Rough figures, taken from calculations and perturbed at random

approximate DFT-HSE06 predicts that C on Al's site next to Hf on Al's site in alpha-Al2O3 [R-3c] (remark: C_Al–Hf_Al(-3) has rearranged away from the named sites; the host may rearrange around C_Al–Hf_Al(-3); C_Al–Hf_Al(-4) can rearrange into a lower defect; C_Al–Hf_Al(-4) has rearranged away from the named sites; the host may rearrange around C_Al–Hf_Al(-4); C_Al–Hf_Al(-4) may not be converged) has a (4-/3-) thermodynamic transition level above the valence band edge of 6.62 eV. approximate DFT-HSE06 gives a C–In defect pair (C_O–In_Hf) in monoclinic hafnium(IV) oxide (remark: the host may rearrange around C_O–In_Hf(+2)) a (0/2+) thermodynamic transition level above the valence band edge of 3.1 eV. approximate DFT-HSE06 predicts that a B–Mg defect pair (B_Si–Mg_Si) in 4H-carborundum (remark: B_Si–Mg_Si can rearrange into a lower defect) has a (3-/2-) thermodynamic transition level above the valence band edge of 2.71 eV. approximate DFT-HSE06 predicts that a Hf–vacancy defect pair (Hf_Y–V_Y) in bixbyite yttrium sesquioxide (remark: the host may rearrange around Hf_Y–v_Y(+1)) has a (2-/+) thermodynamic transition level above the valence band edge of 1.65 eV. approximate DFT-HSE06 gives a Se–vacancy defect pair (Se_S–V_S) in 2H-moly disulfide (remark: Se_S–v_S(-1) has its parts in two layers) a (-/0) thermodynamic transition level above the valence band edge of 0.67 eV. approximate DFT-HSE06 predicts that an Y dopant on a Ti site in anatase titanium(IV) oxide [I4_1/amd] has a (-/0) thermodynamic transition level above the valence band edge of 1.33 eV. approximate DFT-HSE06 gives a Ca–Sc defect pair (Ca_Zr–Sc_Zr) in m-zirconium(IV) oxide (remark: the host may rearrange around Ca_Zr–Sc_Zr(-1)) a (3-/-) thermodynamic transition level above the valence band edge of 1.71 eV. approximate DFT-HSE06 gives a Hf–vacancy defect pair (Hf_Si–V_Si) in low quartz (silicon(IV) oxide) (remark: the host may rearrange around Hf_Si–v_Si(-1); Hf_Si–v_Si(-4) can rearrange into a lower defect; Hf_Si–v_Si(-4) has rearranged away from the named sites; Hf_Si–v_Si(-4) may not be converged; Hf_Si–v_Si can rearrange into a lower defect) a (4-/-) thermodynamic transition level above the valence band edge of 5.82 eV. approximate DFT-HSE06 gives a B–S defect pair (B_C–S_C) in cubic diamond (carbon) a (0/+) thermodynamic transition level above the valence band edge of 4.11 eV. approximate DFT-HSE06 gives an Al–S defect pair (Al_Si–S_Si) in elemental silicon-I (remark: at or just beyond a band edge in HSE06) a (-/0) thermodynamic transition level above the valence band edge of 1.44 eV. approximate DFT-HSE06 predicts that an In–Ga defect pair (In_Ga–Ga_i) in beta-gallium sesquioxide has a (+/3+) thermodynamic transition level above the valence band edge of 3.4 eV. approximate DFT-HSE06 gives a Mg–Si defect pair (Mg_Hf–Si_Hf) in ordered Hf0.5Zr0.5O2 [Pc] (chemically ordered alloy) (remark: the host may rearrange around Mg_Hf–Si_Hf(0)) a (2-/0) thermodynamic transition level above the valence band edge of 1.79 eV. approximate DFT-HSE06 predicts that a Hf–vacancy defect pair (Hf_Al–V_N) in wurtzite aluminium nitride [P6_3mc] has a (2-/-) thermodynamic transition level above the valence band edge of 4.45 eV. approximate DFT-HSE06 gives a Cl–Cl defect pair (Cl_Se–Cl_Se) in 2H-tungsten(IV) selenide [P6_3/mmc] a (-/0) thermodynamic transition level above the valence band edge of 1.48 eV. approximate DFT-HSE06 gives an In–vacancy defect pair (In_Sn–V_Sn) in α-tin(II) oxide [P4/nmm] a (3-/-) thermodynamic transition level above the valence band edge of 0.48 eV.